1. orthorhombic BaAuScSe3 (space group Cmcm, #63): ML-r2SCAN+rVV10 estimated electronic band gap 1.07 eV
2. cubic Mo (space group Im-3m, #229), dilute limit of Cu doping: ML-DFT-r2SCAN solution energy referenced to the solute's elemental chemical potential 1.12 eV